Source of all values: a machine-learned model estimating the named method's output, not calculations or measurements. Some random noise has been added.

In ML-r2SCAN meta-GGA, the separation energy per unit area (after relaxation, impurity kept on the side that minimizes the energy) associated with the Sn (100)-on-corundum-type Al2O3 (0001) interface carrying 1.0e15 O atoms per square centimetre (remark: not checked against measurements) is 1.17 J/m².
The relaxed adhesion energy (work per area to split the interface, minimized over which surface keeps the impurity) for Ag (111) on MgAl2O4 (001) with N at 0.18 monolayer coverage trapped beneath the film (remark: not checked against measurements), according to ML-r2SCAN meta-GGA, is 0.5 J/m².
The ML-r²SCAN+rVV10 film-substrate work of separation (including relaxation, with the impurity remaining on the surface where it is more stable) for the Rh (001)/CaTiO3 (100) interface after the addition of 2.5 atoms/nm² of C (remark: this method failed a lab check: a work of adhesion's change between two substrates) is about 1.17 J/m².
In the ML-HSE06 hybrid DFT description of the P_Ge-Na_Ge complex in Ge, the association energy (neutral pair from neutral constituents, energy cost of separating the pair) is 1.8 eV.
The ML-HSE06 hybrid DFT functional places the binding energy (positive if bound) for neutral pair from neutral constituents for H on O's site next to Si on O's site in α-Al2O3 (R-3c) at 0.4 eV.
Here the neutral-interstitial binding energy for the Ti_i defect added to a complex of one vacancy and two Al on adjoining lattice sites in diamond-cubic Ge (No. 227) is given by ML-HSE06 hybrid DFT as about 2.3 eV.
Density functional theory with ML-HSE06 hybrid DFT puts the trap binding energy (last interstitial only, all species neutral, positive if trapped) for a monovacancy with four In substituted in its first shell in Ge with an interstitial S atom attached at about 3.97 eV.
Next is the interface between Be (0001) and Nb-terminated NbB2 (0001) containing Si at an areal density of 3.4 nm^-2 (remark: not checked against measurements), where ML-r2SCAN meta-GGA puts the relaxed interfacial work of separation at about 2.6 J/m².
The ML-r2SCAN meta-GGA functional places the separation energy per unit area (after relaxation, impurity kept on the side that minimizes the energy) for the Au (001)/NiSi (011) junction incorporating Al at a coverage of 0.67 ML (remark: not checked against measurements) at 1.70 J/m².
